These calculated values have been blurred a little, so none is exact

approximate HSE06 gives Ga on Si's site next to Te on Si's site in diamond cubic Si (space group Fd-3m) an E_CBM - E(0/+) of 0.08 eV.
approximate r²SCAN gives diffusion of interstitial phosphorus in GaN (gallium nitride) (1- charge state) (remark: In r2SCAN a form with the displaced host atom further from the guest, or the host further rearranged, lies up to 0.5 eV below the lowest compact form) a migration barrier within the (0 0 1) plane of 1.33 eV.
approximate HSE06 gives substitutional lithium on the aluminum site adjacent to substitutional magnesium on the aluminum site in AlN (aluminum nitride) a binding energy E_b (isolated defects minus complex) for (Li_Al-Mg_Al)⁺ from Li_Al⁺ + Mg_Al⁰ of 0.19 eV.
approximate HSE06 gives substitutional hafnium on the germanium site adjacent to substitutional phosphorus on the germanium site in α-quartz germanium dioxide (space group P3₁21, #152) a binding energy E_b (isolated defects minus complex) for neutral pair from neutral constituents of 0.49 eV.
approximate HSE06 gives substitutional fluorine on the oxygen site adjacent to substitutional indium on the zinc site in ZnO (zinc oxide) an E(0/2+) - E_VBM of 2.42 eV.
approximate HSE06 predicts that substitutional carbon on the oxygen site adjacent to substitutional carbon on the oxygen site in α-alumina (remark: C_O–C_O(+6) may not be converged; C_O–C_O(+4) may not be converged; the host may rearrange around C_O–C_O(+4); a level of C_O–C_O may be missing) has an E(4+/6+) - E_VBM of 0.91 eV.
approximate HSE06 gives substitutional nitrogen on the oxygen site adjacent to the fluorine interstitial in monoclinic hafnium oxide (remark: N_O–F_i can rearrange into a lower defect; F_i can rearrange into a lower defect) a binding energy E_b (isolated defects minus complex) for (N_O-Fᵢ)²⁻ from N_O⁻ + Fᵢ⁻ of -0.05 eV.
approximate HSE06 gives substitutional germanium on the silicon site adjacent to substitutional germanium on the silicon site in α-quartz silica (space group P3₂21, #154) (remark: Ge_Si–Ge_Si(-2) has rearranged away from the named sites; some electrons of Ge_Si–Ge_Si(-2) may be the host's own; the host may rearrange around Ge_Si–Ge_Si(-2)) an E(2-/0) - E_VBM of 7.05 eV.
approximate HSE06 gives substitutional aluminum on the silicon site adjacent to substitutional aluminum on the silicon site in beta-silicon nitride a binding energy E_b (isolated defects minus complex) for (Al_Si-Al_Si)⁰ from Al_Si⁰ + Al_Si⁰ of 0.33 eV.
approximate HSE06 gives substitutional aluminum on the zirconium site adjacent to a missing oxygen atom in baddeleyite (zirconia) a binding energy E_b (isolated defects minus complex) for (Al_Zr-v_O)⁻ from Al_Zr⁻ + v_O⁰ of 0.35 eV.
approximate HSE06 gives diffusion of interstitial nitrogen in zircon-type hafnium silicate (space group I4₁/amd, #141) (3- charge state) a migration barrier E_m in the [0 1 0] direction of 1.36 eV.
approximate HSE06 predicts that substitutional gallium on the tin site adjacent to substitutional nitrogen on the oxygen site in rutile tin dioxide (space group P4₂/mnm, #136) (remark: Ga_Sn–N_O(+3) has rearranged away from the named sites; N_O(+4) may not be converged; the host may rearrange around N_O(+4)) has a binding energy E_b (isolated defects minus complex) for (Ga_Sn-N_O)³⁺ from Ga_Sn⁻ + N_O⁴⁺ of 4.03 eV.
approximate HSE06 gives Ga on In's site next to a vacancy of In in bixbyite In2O3 (space group Ia-3) an E_CBM - E(-/0) of 0.49 eV.
approximate r²SCAN predicts that diffusion of interstitial arsenic in hexagonal boron nitride (space group P6₃/mmc, #194) (1- charge state) has a migration barrier within the (0 0 1) plane of 0.32 eV.
approximate HSE06 predicts that substitutional fluorine on the oxygen site adjacent to substitutional phosphorus on the silicon site in sinoite (disilicon dinitride oxide) has an E(+/2+) - E_VBM of 2.05 eV.
approximate HSE06 gives a carbon antisite on the silicon site adjacent to substitutional magnesium on the silicon site in 4H-silicon carbide an E(2-/-) - E_VBM of 1.51 eV.
approximate r²SCAN predicts that Na migration by the interstitial mechanism in Ga2O3 (space group C2/m) (β-phase, charge +1) has a migration barrier E_m in the [0 1 0] direction of 0.43 eV.
approximate HSE06 predicts that substitutional fluorine on the sulfur site adjacent to a missing molybdenum atom in 2H-molybdenum disulfide (space group P6₃/mmc, #194) has an E_CBM - E(-/0) of 0.7 eV.
approximate HSE06 gives substitutional magnesium on the hafnium site adjacent to substitutional strontium on the hafnium site in HfZrO₄ (HZO) (space group Pc, #7) (an ordered alloy) (remark: the host may rearrange around Mg_Hf–Sr_Hf(-2)) an E(2-/0) - E_VBM of 0.93 eV.
approximate r²SCAN predicts that diffusion of interstitial argon in bixbyite scandium oxide (space group Ia-3, #206) (neutral charge state) has a migration energy (E_m) for three-dimensional transport of 2.52 eV.
approximate HSE06 gives migration of the Sc_In–v_In pair in InP (indium phosphide) (3- charge state) a migration energy (E_m) for three-dimensional transport of 1.78 eV.
approximate r²SCAN gives Mg migration by the vacancy mechanism in BeO (space group P63mc) (wurtzite, on Be's site, paired with a vacancy of Be, charge -2) a migration barrier within the (0 0 1) plane of 1.7 eV.
approximate HSE06 predicts that Ga on As's site next to Zn on Ga's site in zinc-blende GaAs (space group F-43m) has a binding energy E_b (isolated defects minus complex) for (Ga_As-Zn_Ga)⁻ from Ga_As⁰ + Zn_Ga⁻ of 0.43 eV.
approximate HSE06 gives Ga on Mg's site next to Sc on Mg's site in MgO (space group Fm-3m) an E(-/0) - E_VBM of 6.72 eV.